{"compound": "BaYP2AuSe4", "space_group": "Pbca", "method": "ML-r2SCAN+rVV10", "hole mass [m_e]": 1.01}
{"compound": "tetragonal ordered CdTe0.25Se0.75", "space_group": "I-42m", "method": "ML-r²SCAN", "hole mass [m_e]": 0.70}